Estimates for ideal, clean interfaces

Task: estimate the ML-predicted r²SCAN+rVV10 result for P63/mcm Ta5N6(0001) on Fm-3m Pb(100).
Answer: work of separation W_sep 1.95 J/m²

Q: What does ML-predicted r²SCAN+rVV10 give for Cs2PtCl6(110)/BaI2(101)?
A: The work of separation W_sep is 0.23 J/m².

Task: estimate the ML-predicted r²SCAN+rVV10 result for HfSi(210)/IrF3(01-12) (remark: this method failed a lab check: work of separation).
Answer: work of separation W_sep 2.57 J/m²

Task: estimate the ML-predicted r²SCAN+rVV10 result for I4/mcm CoSn2(100) on I41/a CaMoO4(101) (remark: this method failed a lab check: work of separation).
Answer: work of separation W_sep 0.53 J/m²

Q: What does ML-predicted r²SCAN+rVV10 give for PtIn2(111)/Ta2N(0001)?
A: The work of separation W_sep is 2.99 J/m².

Task: estimate the ML-predicted r²SCAN+rVV10 result for R-3m Bi(01-12) on C2/m In2Ge2O7(010) (remark: this method failed a lab check: work of separation).
Answer: work of separation W_sep 0.8 J/m²

Task: estimate the ML-predicted r²SCAN+rVV10 result for Rh(111)/MgAg(110).
Answer: work of separation W_sep 3.48 J/m²

Task: estimate the ML-predicted r²SCAN+rVV10 result for PtIn2(111)/BaMoO4(001) (remark: this method failed a lab check: work of separation).
Answer: work of separation W_sep 0.6 J/m²

Task: estimate the ML-predicted r²SCAN+rVV10 result for bcc W(110)/HgIn(01-12).
Answer: work of separation W_sep 2.66 J/m²

Q: What does ML-predicted r²SCAN+rVV10 give for Pm-3m FeRh(110) on R-3 Mo3Te4(01-12)?
A: The work of separation W_sep is 1.21 J/m².

Q: What does ML-predicted r²SCAN+rVV10 give for P4/nmm BaHI(001) on I-42d SiO2(100)?
A: The work of separation W_sep is 0.87 J/m².

Q: What does ML-predicted r²SCAN+rVV10 give for KNdS2(0001)/CaMg2Bi2(10-11)?
A: The work of separation W_sep is 0.31 J/m².

Q: What does ML-predicted r²SCAN+rVV10 give for ZnAl2Te4(100)/PbS(110)?
A: The work of separation W_sep is 0.3 J/m².

Q: What does ML-predicted r²SCAN+rVV10 give for a CuZn(110) coating on CaWO4(001) (remark: this method failed a lab check: a work of adhesion's change between two substrates)?
A: The work of separation W_sep is 0.44 J/m².

Q: What does ML-predicted r²SCAN+rVV10 give for MnPS3(001)/Ba2TiO4(010)?
A: The work of separation W_sep is 0.34 J/m².

Task: estimate the ML-predicted r²SCAN+rVV10 result for ErMg(100)/HfC(100).
Answer: work of separation W_sep 2.35 J/m²

Task: estimate the ML-predicted r²SCAN+rVV10 result for NiGe(001)/Zr3GeO8(001) (remark: this method failed a lab check: work of separation).
Answer: work of separation W_sep 0.9 J/m²

Q: What does ML-predicted r²SCAN+rVV10 give for Fd-3m Ge(100) on I41/a SrMoO4(101)?
A: The work of separation W_sep is 0.39 J/m².

Q: What does ML-predicted r²SCAN+rVV10 give for LiGa(110)/Ti4O5(101)?
A: The work of separation W_sep is 2.42 J/m².

Q: What does ML-predicted r²SCAN+rVV10 give for Pm-3m SrHg(110) on P21/m ZrSe3(001) (remark: this method failed a lab check: work of separation)?
A: The work of separation W_sep is 1.67 J/m².

Task: estimate the ML-predicted r²SCAN+rVV10 result for MnPd(001)/Ta2B(001).
Answer: work of separation W_sep 4.59 J/m²

Q: What does ML-predicted r²SCAN+rVV10 give for RbDyO2(0001)/ZnSiN2(100)?
A: The work of separation W_sep is 0.54 J/m².

Q: What does ML-predicted r²SCAN+rVV10 give for RhTe(10-11)/MnS(100) (remark: this method failed a lab check: work of separation)?
A: The work of separation W_sep is 1.06 J/m².

Task: estimate the ML-predicted r²SCAN+rVV10 result for FeAl6(001)/ScCl3(0001) (remark: this method failed a lab check: work of separation).
Answer: work of separation W_sep 0.29 J/m²

Q: What does ML-predicted r²SCAN+rVV10 give for Ti2GaN(0001)/PdGa(111)?
A: The work of separation W_sep is 3.95 J/m².

Q: What does ML-predicted r²SCAN+rVV10 give for ScSi(010)/LaZn(110)?
A: The work of separation W_sep is 1.75 J/m².

Q: What does ML-predicted r²SCAN+rVV10 give for Pm-3m TiRe(110) on R-3m B6O(01-12) (remark: this method failed a lab check: work of separation)?
A: The work of separation W_sep is 4.53 J/m².

Q: What does ML-predicted r²SCAN+rVV10 give for Pm-3m SrMg(111) on Pm-3m HoHg(111)?
A: The work of separation W_sep is 1.86 J/m².

Task: estimate the ML-predicted r²SCAN+rVV10 result for ScSi(111)/YH2(111).
Answer: work of separation W_sep 1.7 J/m²

Q: What does ML-predicted r²SCAN+rVV10 give for Cs(110)/Ag2BaSnS4(010) (remark: this method failed a lab check: work of separation)?
A: The work of separation W_sep is 0.96 J/m².

Q: What does ML-predicted r²SCAN+rVV10 give for SiTe2(10-10)/RuSb2(010) (remark: this method failed a lab check: work of separation)?
A: The work of separation W_sep is 0.88 J/m².

Q: What does ML-predicted r²SCAN+rVV10 give for Ir2P(100)/MnIr(112)?
A: The work of separation W_sep is 5.03 J/m².